1. film of hexagonal cobalt(10-10) on hexagonal magnesium(0001): ML-r2SCAN+rVV10 (remark: this method failed a lab check) interface separation energy 2.69 J/m²